orthorhombic Cu3Ta (Pmmn), neutral Vac_Ta defect, under tantalum-rich conditions
functional: ML-r²SCAN
E_form: 2.3 eV